According to ML-r2SCAN, the a-SiO₂/a-HfO₂ interface with Ba–Pa oxide interlayer (cation ratio 50:50) (remark: a learned potential made the glass; this method failed a lab check; the HfO2 is largely crystalline) has a threshold voltage shift ΔVth of -0.688 V.

According to ML-r2SCAN, the a-SiO₂/a-HfO₂ interface with Al–Po oxide interlayer (cation ratio 75:25) (remark: a learned potential made the glass; this method failed a lab check; the HfO2 is largely crystalline) has a threshold voltage shift ΔVth of -0.397 V.

At the ML-r2SCAN level, amorphous SiO2/HfO2 with an oxide layer of 75% Sn and 25% In (remark: a learned potential made the glass; this method failed a lab check; the HfO2 is largely crystalline) shows a threshold voltage shift ΔVth of -0.043 V.

At the ML-r2SCAN level, the a-SiO₂/a-HfO₂ interface with Ac–Eu oxide interlayer (cation ratio 75:25) (remark: a learned potential made the glass; this method failed a lab check; the HfO2 is largely crystalline) shows a threshold voltage shift ΔVth of -0.587 V.

At the ML-r2SCAN level, the a-SiO₂/a-HfO₂ interface with In–P oxide interlayer (cation ratio 50:50) (remark: a learned potential made the glass; this method failed a lab check; the HfO2 is largely crystalline) shows a threshold voltage shift ΔVth of -0.257 V.

At the ML-r2SCAN level, amorphous SiO2/HfO2 with an oxide layer of 75% Li and 25% Al (remark: a learned potential made the glass; this method failed a lab check; the HfO2 is largely crystalline) shows a threshold voltage shift ΔVth of -0.674 V.

According to ML-r2SCAN, the a-SiO₂/a-HfO₂ interface with V–Nb oxide interlayer (cation ratio 75:25) (remark: a learned potential made the glass; this method failed a lab check; the HfO2 is largely crystalline) has a threshold voltage shift ΔVth of -0.245 V.

At the ML-r2SCAN level, the a-SiO₂/a-HfO₂ interface with Ce–Ag oxide interlayer (cation ratio 75:25) (remark: a learned potential made the glass; this method failed a lab check; the HfO2 is largely crystalline) shows a threshold voltage shift ΔVth of -0.571 V.

According to ML-r2SCAN, amorphous SiO2/HfO2 with an oxide layer of 50% B and 50% Nd (remark: a learned potential made the glass; this method failed a lab check; the HfO2 is largely crystalline) has a threshold voltage shift ΔVth of -0.398 V.

According to ML-r2SCAN, the a-SiO₂/a-HfO₂ interface with V–Ga oxide interlayer (cation ratio 75:25) (remark: a learned potential made the glass; this method failed a lab check; the HfO2 is largely crystalline) has a threshold voltage shift ΔVth of -0.105 V.

According to ML-r2SCAN, the a-SiO₂/a-HfO₂ interface with Pa–In oxide interlayer (cation ratio 75:25) (remark: a learned potential made the glass; this method failed a lab check; the HfO2 is largely crystalline) has a threshold voltage shift ΔVth of -0.175 V.

According to ML-r2SCAN, an amorphous SiO₂/HfO₂ gate stack with 10.9×10¹⁴ cations/cm² in its AgO_x dipole layer (remark: a learned potential made the glass; this method failed a lab check; the HfO2 is largely crystalline) has a threshold voltage shift ΔVth of -0.945 V.

At the ML-r2SCAN level, amorphous SiO2/HfO2 with an oxide layer of 75% Ta and 25% Sr (remark: a learned potential made the glass; this method failed a lab check; the HfO2 is largely crystalline) shows a threshold voltage shift ΔVth of -0.440 V.

At the ML-r2SCAN level, amorphous SiO2/HfO2 with an oxide layer of 75% Ra and 25% V (remark: a learned potential made the glass; this method failed a lab check; the HfO2 is largely crystalline) shows a threshold voltage shift ΔVth of -1.015 V.

According to ML-r2SCAN, the a-SiO₂/a-HfO₂ interface with Ag–Nd oxide interlayer (cation ratio 50:50) (remark: a learned potential made the glass; this method failed a lab check; the HfO2 is largely crystalline) has a threshold voltage shift ΔVth of -0.855 V.

At the ML-r2SCAN level, an amorphous SiO₂/HfO₂ gate stack with 10.9×10¹⁴ cations/cm² in its ScO_x dipole layer (remark: a learned potential made the glass; this method failed a lab check; the HfO2 is largely crystalline) shows a threshold voltage shift ΔVth of -0.118 V.